# ML estimates for materials that may not exist (not calculations)

When non-crystalline Ta0.59Ge0.41O2.295 is calculated with ML-r2SCAN (remark: a learned potential made the glass), the static relative permittivity is 12.4.

We ran ML-r2SCAN on amorphous Zr73Sr17Si10 oxide (remark: a learned potential made the glass) and found that its static relative permittivity is 18.9.

When non-crystalline Si0.62Ge0.22Ba0.16O1.84 is calculated with ML-r2SCAN (remark: a learned potential made the glass), the static relative permittivity is 6.34.

We ran ML-r2SCAN on non-crystalline Pb0.51Te0.49O1.49 (remark: a learned potential made the glass) and found that its static relative permittivity is 20.4.

We ran ML-r2SCAN on non-crystalline B25S30Se22Si23 (remark: a learned potential made the glass) and found that its static relative permittivity is 6.55.

When amorphous Si43Ge21Te36 is calculated with ML-r2SCAN (remark: a learned potential made the glass), the static relative permittivity is 16.7.

When non-crystalline Hf0.44Te0.3Al0.26OxNy (N/(N+O) = 0.28) is calculated with ML-r2SCAN (remark: a learned potential made the glass), the static relative permittivity is 18.1.

When amorphous La51Al49 oxide is calculated with ML-r2SCAN (remark: a learned potential made the glass), the static relative permittivity is 17.3.

When amorphous Hf82B18 oxide is calculated with ML-r2SCAN (remark: a learned potential made the glass), the static relative permittivity is 16.6.

When amorphous Zr73As27 oxide is calculated with ML-r2SCAN (remark: a learned potential made the glass), the static relative permittivity is 18.4.

We ran ML-r2SCAN on amorphous Bi68Ca16Zr16 oxide (remark: a learned potential made the glass) and found that its static relative permittivity is 22.8.

We ran ML-r2SCAN on non-crystalline Ge29Si34Te37 (remark: a learned potential made the glass) and found that its static relative permittivity is 18.0.

We ran ML-r2SCAN on amorphous Si74Mg26 oxynitride with 21% N (remark: a learned potential made the glass) and found that its static relative permittivity is 6.51.

When non-crystalline Al0.66Bi0.34O1.5 is calculated with ML-r2SCAN (remark: a learned potential made the glass), the static relative permittivity is 14.2.

We ran ML-r2SCAN on non-crystalline Si0.33C0.29H0.25N0.13 (2.413 g/cm3) (remark: a learned potential made the glass) and found that its static relative permittivity is 7.7.

We ran ML-r2SCAN on non-crystalline Hf0.69Si0.15Ti0.11Al0.05O1.975 (remark: a learned potential made the glass) and found that its static relative permittivity is 16.1.

We ran ML-r2SCAN on non-crystalline Ta0.48Si0.27Hf0.25OxNy (N/(N+O) = 0.5) (remark: a learned potential made the glass) and found that its static relative permittivity is 19.0.

We ran ML-r2SCAN on non-crystalline Zn0.78Al0.15Si0.07O1.145 (remark: a learned potential made the glass) and found that its static relative permittivity is 10.9.

When amorphous Ge59Sr41 oxynitride with 30% N is calculated with ML-r2SCAN (remark: a learned potential made the glass), the static relative permittivity is 11.8.

When non-crystalline Zr0.63Bi0.37OxNy (N/(N+O) = 0.5) is calculated with ML-r2SCAN (remark: a learned potential made the glass), the static relative permittivity is 30.4.

When amorphous Ti69Zr31 oxide is calculated with ML-r2SCAN (remark: a learned potential made the glass), the static relative permittivity is 28.9.

We ran ML-r2SCAN on amorphous Hf70Ti30 oxynitride with 50% N (remark: a learned potential made the glass) and found that its static relative permittivity is 27.7.

When non-crystalline Al0.37Sc0.35La0.28O1.5 is calculated with ML-r2SCAN (remark: a learned potential made the glass), the static relative permittivity is 17.4.

We ran ML-r2SCAN on non-crystalline Ba0.45Si0.39B0.16O1.47 (remark: a learned potential made the glass) and found that its static relative permittivity is 9.9.

We ran ML-r2SCAN on non-crystalline Bi8Sb15Se77 (remark: a learned potential made the glass) and found that its static relative permittivity is 18.8.

We ran ML-r2SCAN on non-crystalline Si0.54Ba0.31La0.15O1.615 (remark: a learned potential made the glass) and found that its static relative permittivity is 10.8.

We ran ML-r2SCAN on amorphous indium tungsten silicon oxide (W/(In+W+Si) = 0.22, Si/(In+W+Si) = 0.1) (remark: a learned potential made the glass) and found that its static relative permittivity is 14.6.

We ran ML-r2SCAN on a-C36Ta64 (2.457 g/cm3) (remark: a learned potential made the glass) and found that its static relative permittivity is 16.9.

We ran ML-r2SCAN on non-crystalline Zr0.63Bi0.37O1.815 (remark: a learned potential made the glass) and found that its static relative permittivity is 25.5.

We ran ML-r2SCAN on non-crystalline Ti0.83Hf0.17O2 (remark: a learned potential made the glass) and found that its static relative permittivity is 29.1.

When amorphous Ti63Bi37 oxide is calculated with ML-r2SCAN (remark: a learned potential made the glass), the static relative permittivity is 31.8.

We ran ML-r2SCAN on non-crystalline Ge0.4Te0.25Ta0.23Al0.12O2.055 (remark: a learned potential made the glass) and found that its static relative permittivity is 11.7.